Surrogate-model predictions

- Ti₃O(0001) [P-31c]/P(010) [Cmce] stack: ML-predicted r2SCAN+rVV10 (remark: this method failed a lab check: work of separation) work of separation 3.33 J/m²